These calculated values have been blurred a little, so none is exact

crystal, space group, system, functional, result
α-Al2O3, -, Zn substituting for Al beside a Hf_Al substitution, approximate HSE06, transition level above valence band (+1/0) 0.4 eV
HfSiO4, I41/amd, Ti on Hf's site next to a vacancy of O, approximate HSE06, E_C − ε(-1/-2) 1.36 eV